Read every value below as a machine-learned estimate of what the stated method would give, not as a calculation or measurement. Some random noise has been added.

For the Hf$_5$Si$_3$/Si (111) interface with a single boron interstitial (remark: an idealized interface), the ML-predicted DFT (r2SCAN) interfacial dopant segregation energy is -2.92 eV.
For an interstitial silver atom at the Ta$_2$Si (CuAl2 type)/Si (001) interface (remark: an idealized interface), the segregation energy at the ML-predicted DFT (r2SCAN) level of theory is about -1.4 eV.
For the segregation energy (final minus initial energy as the dopant leaves the semiconductor interior for the best interface site) of an interface between Ta$_3$Au (relaxed from COD 1510309) and Si (110) containing a single carbon interstitial (remark: an idealized interface), ML-predicted DFT (r2SCAN) yields -3.4 eV.
The predicted best-site segregation energy for a substitutional phosphorus atom at the buried interface of Sc$_2$O$_3$-covered Si$_3$Ge (001) (remark: an idealized interface; a learned potential made the glass), using ML-predicted DFT (r2SCAN), is -0.4 eV.
For reference, the ML-predicted DFT (r2SCAN) interfacial segregation energy (energy at the preferred interface site, taking the semiconductor interior as zero) for gallium occupying one Si site at the interface of Si (001) with an overlayer of V$_2$H (relaxed from COD 2300580) (remark: an idealized interface) is -0.94 eV.
Next is the ZrMo$_2$/Si (001) heterointerface hosting the zinc interstitial (remark: an idealized interface), where ML-predicted DFT (r2SCAN) puts the segregation energy (negative when the best interface site is more stable than a site inside the semiconductor) at -2.7 eV.
Within the ML-predicted DFT (r2SCAN) approximation, the dopant segregation energy (positive if the dopant prefers the semiconductor interior to every interface site) for an interstitial chlorine atom located at the Si (001)/Sn$_{0.6}$Zn$_{0.4}$O$_{1.6}$ boundary (remark: an idealized interface; a learned potential made the glass) takes the value -1.47 eV.
With ML-predicted DFT (r2SCAN), the segregation energy (best interface site versus semiconductor bulk, negative values favour pile-up) for a substitutional zinc atom located at the Si (001)/ErLaO$_3$ boundary (remark: an idealized interface; a learned potential made the glass) is 0.3 eV.
For a single iron interstitial located at the Ge (110)/V$_3$Si boundary (remark: an idealized interface), the dopant segregation energy (best interface site relative to the semiconductor interior, negative if the interface is preferred) expected from ML-predicted DFT (r2SCAN) is about -2.7 eV.
